{"formula": "Cu5Au3Te", "sg": "Cmcm", "case": "(001) surface", "xc": "an ML model of the study of adsorption in HSE06+D4 (starting from r²SCAN's structures)", "OH adsorption energy (HSE06+D4) [eV]": 1.0}
{"formula": "P63/mmc Hf(10-10) on R-3c TeO3(01-12)", "xc": "ML-r²SCAN+rVV10", "remark": "this method failed a lab check", "work of separation [J/m²]": 7.0}
{"formula": "Na3Y2USe6", "sg": "C2/m", "xc": "ML-r²SCAN+rVV10", "valence-band hole effective mass [m_e]": 12}
{"formula": "CuZn(110)/Li3PO4(010) interface", "xc": "ML-r²SCAN+rVV10 with HSE06 band edges", "Schottky barrier to the conduction band [eV]": 4.5}
{"formula": "Mn2FeTa6O18", "sg": "C2/m", "xc": "ML-DFT-HSE06", "ion-clamped dielectric constant": 4.7}
{"formula": "BAl3N4", "sg": "P-1", "xc": "ML-DFT-r2SCAN", "r2SCAN electronic dielectric constant": 4.3}
{"formula": "beta-trilithium arsenate", "xc": "ML-PBE0", "predicted bandgap energy [eV]": 7.4}
{"formula": "silver tricyanomethanide (AgC4N3)", "sg": "Ima2", "xc": "ML-r²SCAN+rVV10", "valence-band hole effective mass [m_e]": 3.2}
{"formula": "(21-30)-oriented BaZnTi2N4 surface", "sg": "P6_322", "xc": "ML-DFT-r2SCAN", "γ_surf [J/m²]": 1.3}
{"formula": "(101)-oriented Rb3Ni2PaO6 surface", "sg": "C2/m", "case": "from the bulk band edges", "xc": "ML-r²SCAN+U", "ionization potential [eV]": 3.8}
{"formula": "film of Fm-3m PtIn2(110) on P-3m1 CaCd2Sb2(0001), lattice match 3", "xc": "ML-r²SCAN+rVV10 with HSE06 band edges", "remark": "this method failed a lab check", "Schottky barrier to the conduction band [eV]": 0.6}
{"formula": "(110)-oriented SrRhSi3 surface", "sg": "I4mm", "xc": "ML-DFT-r2SCAN", "γ_surf [J/m²]": 1.1}
{"formula": "film of F-43m InP(100) on Im-3m W(110), lattice match 2", "xc": "ML-r²SCAN+rVV10", "remark": "this method failed a lab check", "work of separation [J/m²]": 3.4}
{"formula": "melt-quenched amorphous As–Sb–Te (58 at.% As, 13 at.% Sb and 29 at.% Te)", "xc": "ML-r²SCAN+rVV10", "remark": "a learned potential made the glass", "volumetric mass density [g/cm^3]": 5.4}
{"formula": "YZrCu2As3", "sg": "Cmmm", "xc": "ML-DFT-r2SCAN", "shear modulus [GPa]": 49}
{"formula": "LaMgW2O8", "sg": "P-1", "xc": "ML-r²SCAN, quasi-harmonic to first order", "direction-averaged linear expansion coefficient αL(300 K) computed with the r2SCAN functional [ppm/K]": 6}
{"formula": "Mg4Cu3Si2", "sg": "P312", "xc": "ML-DFT-r2SCAN", "formation energy per atom [eV per atom]": -0.1}
{"formula": "PrBiHf2O7", "sg": "Ima2", "xc": "ML-DFT-r2SCAN", "remark": "4f levels left out", "predicted bandgap energy [eV]": 3.9}
{"formula": "amorphous Hf oxynitride with 14% N", "xc": "ML-r²SCAN+rVV10", "remark": "a learned potential made the glass", "Young's modulus [GPa]": 158}
{"formula": "film of Im-3 IrP3(110) on I4/mmm Bi2O2Te(103)", "xc": "ML-r²SCAN+rVV10", "remark": "this method failed a lab check", "work of separation [J/m²]": 1.4}
{"formula": "La12Ni6Ge3Te6As7", "sg": "Pmma", "xc": "ML-DFT-r2SCAN", "predicted bandgap energy [eV]": 0.0}
{"formula": "(001)-oriented ordered VGe0.5Si1.5 surface", "sg": "P4mm", "xc": "ML-DFT-r2SCAN", "γ_surf [J/m²]": 1.6}
{"formula": "Sn2TeI2", "sg": "Pnma", "case": "chlorine interstitial defect", "xc": "an ML model of the study of a defect (r²SCAN+rVV10, against HSE06's band edges)", "remark": "further charges may be stable", "formation energy of the defect with the Fermi level at mid-gap, under growth conditions that favour it [eV]": 1.2}
{"formula": "Si0.21875Ge0.78125/Ge0.9375Sn0.0625 on GaAs(110)", "xc": "ML-HSE06 + spin-orbit coupling", "remark": "this method failed a lab check", "conduction-band edge of the second layer above that of the first layer [eV]": -0.1}
{"formula": "ZrTe2/1L-WS2 contact", "xc": "ML-r²SCAN+rVV10 with HSE06 band edges", "remark": "this method failed a lab check", "Schottky barrier to the conduction band [eV]": 1.2}
{"formula": "Y5NiIr4", "sg": "P4/mmm", "xc": "ML-DFT-r2SCAN", "electron-phonon resistivity at 300 K [μΩ·cm]": 11}
{"formula": "Ag2ScSn3Se6", "sg": "C2/m", "xc": "ML-DFT-r2SCAN", "shear modulus [GPa]": 22}
{"formula": "NH4AgCl3", "sg": "I2_12_12_1", "xc": "ML-DFT-r2SCAN", "shear modulus [GPa]": 9}
{"formula": "Li2ZrGeSe4", "sg": "P3121", "xc": "ML-r²SCANh", "remark": "without LO-TO splitting", "highest optical phonon frequency at Γ [cm^-1]": 319}
{"formula": "(111)-oriented Hf3Ru surface", "sg": "Pm-3n", "xc": "ML-DFT-r2SCAN", "work function φ [eV]": 3.5}
{"formula": "Li2CrVO4", "sg": "P2/m", "xc": "ML-r²SCAN+U", "valence-band hole effective mass [m_e]": 4}
{"formula": "melt-quenched amorphous Ge–Si–Se–S (9 at.% Ge, 5 at.% Si, 79 at.% Se and 7 at.% S)", "xc": "ML-DFT-HSE06", "remark": "a learned potential made the glass", "predicted band gap Eg excluding band-tail states [eV]": 2.4}